ML-r2SCAN meta-GGA gives ScGa$_2$Ni$_4$W (I4/mmm, No. 139) (remark: without LO-TO splitting) a highest phonon wavenumber at q = 0 (without LO–TO splitting) of 279 cm^-1.